Learned estimates of DFT results for materials that may not exist (not calculations).

[an ML model of a learned potential] amorphous Si13Te80Se7: density = 5.11 g/cm3
[an ML model of a learned potential] glassy Si0.76Ta0.13Al0.11O1.364N0.431: density = 3.26 g/cm3
[an ML model of a learned potential] glassy Ge38Sb7Se55: density = 4.66 g/cm3
[an ML model of a learned potential] silicon magnesium strontium lanthanum oxynitride glass (Mg/(Si+Mg+Sr+La) = 0.33, Sr/(Si+Mg+Sr+La) = 0.15, La/(Si+Mg+Sr+La) = 0.09, N/(N+O) = 0.39): density = 3.59 g/cm3